Surrogate-model predictions

Crystal & Space group & Case & Theory & Remark & Result \\
\hline
wurtzite GaN & - & nearest-neighbour configuration of one S atom in place of a host N atom and a vacancy left by a missing Ga atom & surrogate HSE06 & shallow levels aren't counted & -1/-2 thermodynamic level (from VBM) 1.89 eV \\
monoclinic HfO2 & P21/c & nearest-neighbor pair of a N_i interstitial and Te at an O site & estimated HSE06 & shallow levels aren't counted & +1/-1 charge-state transition energy above the VBM 2.84 eV \\
zinc-blende InP & - & Ge at an In site next to a F atom at an interstitial site & ML-HSE06 & shallow levels aren't counted & transition level above valence band (+2/0) 0.03 eV \\
2H-WSe2 & P63/mmc & single Br atom replacing Se and one Li atom in an interstitial position side by side & ML-predicted HSE06 & shallow levels aren't counted & ε(+2/0) above the valence band maximum 1.43 eV \\